We used a machine-learned model to estimate what the named method would give for every value below; these are not calculations or measurements. Some random noise has been added.

The table lists the ML-r²SCAN relaxed work of separation (impurity left on the energetically preferred surface) for the TiN(001)/molybdenum disilicide-structured MoSi<sub>2</sub>(001) stack with a sheet density of 7.3e14 H atoms per cm² between the layers (remark: not checked against measurements) as about 1.1 J/m2.
As for NiAl(110)/rutile-structured MgF<sub>2</sub>(110) with Mn at an areal density of 12.6 nm^-2 between film and substrate (remark: not checked against measurements), the relaxed interfacial work of separation with ML-r²SCAN comes out at about 0.16 J/m2.
[ML-r²SCAN] The work of separation (relaxed separated slabs minus the joined interface, per unit area, with the impurity on its preferred side) for a film of TiN(001) on FeB-structured TiB(210) with Cl at a dose of 2.6e14 cm^-2 at the interface (remark: not checked against measurements) is 0.18 J/m2.
Going by ML-r²SCAN, the work of separation (relaxed separated slabs minus the joined interface, per unit area, with the impurity on its preferred side) for NiAl(110) in contact with rhombohedral oxyfluoride-structured YOF(0001) across an interface containing an amount of F equivalent to 1/4 ML (remark: not checked against measurements) should be about 0.4 J/m2.
As for Sn(100) deposited over 4.2e14 O atoms per square centimetre on FeB-structured TiSi(001) (remark: this method has passed no lab check, and failed one on pairs that react), the relaxed film-substrate work of separation with ML-r²SCAN+rVV10 comes out at about 1.02 J/m2.
In the case of the In(101)/Hf-terminated aluminium diboride-structured HfB<sub>2</sub>(0001) stack with S at an areal density of 6.5 nm^-2 between the layers (remark: not checked against measurements), the relaxed separation work from ML-r²SCAN is about 0.9 J/m2.
The ML-r²SCAN value of the relaxed adhesion energy (work per area to split the interface, minimized over which surface keeps the impurity) for the Hf(0001)/FeSi-structured CoSi(001) boundary decorated with Mg at a coverage of 1.67 ML (remark: not checked against measurements) is 2.1 J/m2.
Here the relaxed work of separation for a film of Ni(111) on bixbyite-structured Y<sub>2</sub>O<sub>3</sub>(110) with S at an areal density of 6.3 nm^-2 at the interface (remark: not checked against measurements) is given by ML-r²SCAN as 0.4 J/m2.
The relaxed separation energy per unit area obtained with ML-r²SCAN for a layer of Au(001) on a substrate of anti-CdI2-structured Nb<sub>2</sub>C(01-12) with B impurities at 4.3e14 cm⁻² sandwiched between them (remark: not checked against measurements) is about 2.8 J/m2.
We consider the W(110)/anti-CdI2-structured Nb<sub>2</sub>C(0001) interface after the addition of 5.9 atoms of N per square nanometre (remark: this method has passed no lab check, and failed one on pairs that react), for which the ML-r²SCAN+rVV10 work of adhesion (energy per area to part the interface into relaxed surfaces, leaving the impurity where the energy is lower) is 4.5 J/m2.
We consider the Os(0001)/fluorite-structured CaF<sub>2</sub>(111) junction incorporating B at an areal density of 3.4 nm^-2 (remark: not checked against measurements), for which the ML-r²SCAN separation energy per unit area (after relaxation, impurity kept on the side that minimizes the energy) is 0.48 J/m2.
Question: For an interface holding 5.1 Cl atoms per square nanometre between CuZn(110) and fluorite-structured CoSi<sub>2</sub>(111) (remark: this method has passed no lab check, and failed one on pairs that react), what is the work of separation after relaxation in ML-r²SCAN+rVV10? Answer: 0.8 J/m2.
In the case of CoAl(110) deposited over 14.0 F atoms per square nanometre on TaN(11-20) (ε-TaN type) (remark: not checked against measurements), the relaxed separation work (lower of the values for leaving the impurity on the film or on the substrate) from ML-r²SCAN is 0.15 J/m2.
The value we adopt for the ML-r²SCAN relaxed work of adhesion of the Al(111)/rutile-structured MgF<sub>2</sub>(110) stack with 3.8 atoms of O per square nanometre between the layers (remark: not checked against measurements) is 0.5 J/m2.
Applied to an interface holding N at a dose of 1.4e15 cm^-2 between Sb(0001) and Hf-terminated aluminium diboride-structured HfB<sub>2</sub>(0001) (remark: this method has passed no lab check, and failed one on pairs that react), ML-r²SCAN+rVV10 gives the relaxed work of separation (cost per unit area of detaching the film, with the impurity on the more favourable face) as 0.5 J/m2.
